- cubic V3HfO9 [I213]: ML-HSE06 predicted bandgap energy 1.72 eV
- monoclinic SnAg2Te3 [Cc], vacancy on the Te sublattice (V_Te): ML-r²SCAN with HSE06 band edges (remark: further charges may be stable) (0/-1) charge transition level above the VBM 0.41 eV
- face-centered cubic Ag(111)/tetragonal CdSiAs2(110): ML-r²SCAN+rVV10 (remark: this method failed a lab check) work of separation 1.22 J m⁻²
- orthorhombic FeMgSiO4 [Pnma], Fe on the Mg site (Fe_Mg): ML-HSE06 (remark: further charges may be stable) (+1/0) charge transition level above the VBM 1.08 eV
- Rh3Se8/AlN(10-10) stack: ML-r²SCAN with HSE06 band edges (remark: this method failed a lab check) Schottky barrier Φ_n 3.05 eV
- LaSe3 [Cmcm], La migration by the vacancy mechanism, path: the easiest: ML-r²SCAN+rVV10 on a learned potential's paths migration energy ΔE_m 1.90 eV
- Y(10-10) contact to ML HfSe2: ML-r²SCAN+rVV10 with HSE06 band edges (remark: this method failed a lab check) Schottky barrier Φ_n 0.24 eV
- cubic CaSe(100)/orthorhombic Ge2ON2(110): ML-r²SCAN+rVV10 (remark: this method failed a lab check) work of separation 1.08 J m⁻²